# A fitted model's guesses for possibly hypothetical materials

[ML-r2SCAN+rVV10] amorphous Co61Cu39 oxide (remark: a learned potential made the glass): gravimetric density = 5.7 g/cc
[ML-HSE06] AgAs₁₅(11̄0) slab (P1̄, triclinic), from the bulk band edges: ionization potential (IP) = 5.0 eV
[ML-HSE06] Mg₂CaBa₃Te₂O₁₂ (R3m, rhombohedral): predicted energy band gap = 4.3 eV
[ML-r²SCAN] Fe₁₀HfSc (R3̄, rhombohedral): predicted energy band gap = 0.0 eV